Surrogate-model predictions for possibly hypothetical materials (not first-principles results)

Mn2Hg2Bi (space group P-3m1) / ML-r2SCAN / estimated bandgap 0.0 eV
Ge3Sb4Pb3C6 (space group P3m1), (20-23) surface / ML-RPBE / energy of oxygen adsorption with the revised Perdew–Burke–Ernzerhof (RPBE) functional 0.1 eV
Co3Fe(PO4)6 (space group R3) / ML-r2SCAN+U / shear modulus μ 40 GPa
MgZnS2 (space group I-42d), sulfur-on-magnesium antisite defect / ML-HSE06 (remark: further charges may be stable) / transition level ε(+/0) measured from the VBM 0.9 eV
Fe5Co2RuO14 (space group R3m) / ML-HSE06 / estimated bandgap 0.7 eV
NiZr3Ag6 (space group Cmc21) / ML-HSE06 / estimated bandgap 0.0 eV
SrAl4O7 (space group C2/c), Si on Al's site / ML-r2SCAN with HSE06 band edges (remark: further charges may be stable) / transition level ε(+/0) measured from the VBM 5.5 eV
BaBiO3 (barium bismuthate) (space group Fm-3m) / ML-r2SCAN / shear modulus μ 58 GPa
Ba4RhTaO8 (space group Cmmm), Ta on Rh's site, in the growth that favours it most / ML-r2SCAN with HSE06 band edges (remark: further charges may be stable) / defect formation enthalpy with the Fermi energy at midgap 0.8 eV
TaV4Fe5 (space group P4/mmm) / ML-r2SCAN / resistivity ρ at 300 K 24 μΩ-cm
amorphous Se75Al9In8Zn8 oxide / ML-r2SCAN+rVV10 (remark: a learned potential made the glass) / dens. 4.3 g cm⁻³
Ba9Ca6Mg10Bi35 (space group I4/mcm) / ML-r2SCAN / bulk modulus K 35 GPa
U3GeTe2 (space group C2/m), (001) slab / ML-r2SCAN / surface energy 0.8 J m-2
spinel Er2MgSe4, lithium substituting for magnesium / ML-DD-RSH-CAM (remark: further charges may be stable; 4f levels left out) / transition level ε(0/−) measured from the VBM 0.3 eV
CoTe2 (cobalt ditelluride) (space group Pa-3), neutral vacant tellurium site, Te-rich / ML-r2SCAN / E_f 1.6 eV
AlB8P4 (space group P2) / ML-r2SCAN / shear modulus μ 130 GPa